Properties predicted by machine learning for materials that may not exist

With ML-r²SCAN+rVV10, we obtain for Pm3̄m RuAl(110)/Fd3̄m NdMg₂(100) (remark: this method failed a lab check) a work of separation per unit area of 2.8 J/m2.
Calculations on P6₃/mmc Nb₂AlC(0001)/P2₁/c As₂S₃(010) with ML-r²SCAN+rVV10 (remark: this method failed a lab check) yield a work of separation per unit area of 3.3 J/m2.
With ML-r²SCAN+rVV10, we obtain for Fm3̄m Ag(111)/R3̄ CaMgC₂O₆(101̄4) (remark: this method failed a lab check) a work of separation per unit area of 0.5 J/m2.
With ML-r²SCAN+rVV10, we obtain for P2₁/c Bi₂O₃(010)/P6/mmm TiB₂(101̄1) (remark: this method failed a lab check) a work of separation per unit area of 1.7 J/m2.
With ML-r²SCAN+rVV10, we obtain for P-3m1 SrMg2As2(10-11) on Pn-3m SiC2N4(111) (remark: this method failed a lab check) a work of separation per unit area of 1.0 J/m2.
With ML-r²SCAN+rVV10, we obtain for P63mc InN(10-10) on I-42d ZnGeP2(101) (remark: this method failed a lab check) a work of separation per unit area of 1.7 J/m2.
With ML-r²SCAN+rVV10, we obtain for Fm3̄m Au(100)/P4/nmm LaOF(100), fit 2 (remark: this method failed a lab check) a work of separation per unit area of 0.7 J/m2.
With ML-r²SCAN+rVV10, we obtain for Pnnm FeP₂(010)/Fm3̄m CrN(100) (remark: this method failed a lab check) a work of separation per unit area of 1.6 J/m2.
With ML-r²SCAN+rVV10, we obtain for Fm3̄m ScS(100)/Pca2₁ ZrO₂(210) (remark: this method failed a lab check) a work of separation per unit area of 1.2 J/m2.
Calculations on I4/mcm TlInSe₂(100)/P4/mmm CoPt(001) with ML-r²SCAN+rVV10 (remark: this method failed a lab check) yield a work of separation per unit area of 1.9 J/m2.
Calculations on Fm3̄m Pd(111)/F4̄3m InP(100) with ML-r²SCAN+rVV10 (remark: this method failed a lab check) yield a work of separation per unit area of 3.2 J/m2.
With ML-r²SCAN+rVV10, we obtain for P3121 GeO2(10-10) on P42/nmc TiS2(001) (remark: this method failed a lab check) a work of separation per unit area of 0.7 J/m2.
With ML-r²SCAN+rVV10, we obtain for P4/mmm TaRu(110)/I4̄3d Bi₄Si₃O₁₂(110) (remark: this method failed a lab check) a work of separation per unit area of 2.6 J/m2.
With ML-r²SCAN+rVV10, we obtain for Fm3̄m AgCl(111)/P6₃/mmc CuAlO₂(101̄0) (remark: this method failed a lab check) a work of separation per unit area of 0.7 J/m2.
With ML-r²SCAN+rVV10, we obtain for Pm3̄m Ca₃PN(110)/Pm3̄m LaAlO₃(110) (remark: this method failed a lab check) a work of separation per unit area of 0.9 J/m2.
Calculations on P6₃/mmc Cr₂AlC(0001)/P3̄m1 PtSe₂(0001) with ML-r²SCAN+rVV10 (remark: this method failed a lab check) yield a work of separation per unit area of 2.4 J/m2.
With ML-r²SCAN+rVV10, we obtain for I4mm Pb2ZrTiO6(110) [perovskite (100)] on Fd-3m Si(110), fit 2 (remark: this method failed a lab check) a work of separation per unit area of 1.4 J/m2.
Calculations on P6₃/mmc AgCoO₂(101̄0)/Fm3̄m LaP(100) with ML-r²SCAN+rVV10 (remark: this method failed a lab check) yield a work of separation per unit area of 1.2 J/m2.
With ML-r²SCAN+rVV10, we obtain for P4/mmm Ba₂Nb₅O₉(001)/P4₁2₁2 SiO₂(101) (remark: this method failed a lab check) a work of separation per unit area of 2.0 J/m2.
With ML-r²SCAN+rVV10, we obtain for Pm-3m SrTiO3(100) on Pm-3m PrHg(100) (remark: this method failed a lab check) a work of separation per unit area of 3.0 J/m2.
Calculations on I4̄2d CuAlTe₂(110)/Fm3̄m PbS(100) with ML-r²SCAN+rVV10 (remark: this method failed a lab check) yield a work of separation per unit area of 0.5 J/m2.
With ML-r²SCAN+rVV10, we obtain for Cmcm ZrSi₂(001)/Imma BaAg₂(121), fit 4 (remark: this method failed a lab check) a work of separation per unit area of 1.6 J/m2.
Calculations on Pm3̄m KHgF₃(110)/P3̄m1 MgAl₂C₂(0001) with ML-r²SCAN+rVV10 (remark: this method failed a lab check) yield a work of separation per unit area of 2.0 J/m2.
Calculations on I4/mmm TiAl₃(112)/Fm3̄m TiC(100), fit 2 with ML-r²SCAN+rVV10 (remark: this method failed a lab check) yield a work of separation per unit area of 2.7 J/m2.